# Estimates from a network trained on simulations for real and hypothetical materials

W(110) on SnO2(110) (rutile structure) by ML-r2SCAN+rVV10 with HSE06 band edges => ΦBn -0.4 eV
TiAl(101)/HfO2(100) (polar orthorhombic hafnia type) interface by ML-r2SCAN+rVV10 with HSE06 band edges => ΦBn 1.6 eV
Ag(001)/orthorhombic perovskite-type NaTaO3(120) interface by ML-r2SCAN+rVV10 with HSE06 band edges => ΦBn 0.0 eV
NiAl(110)/wolframite-type InTaO4(010) interface by ML-r2SCAN+rVV10 with HSE06 band edges => ΦBn 1.5 eV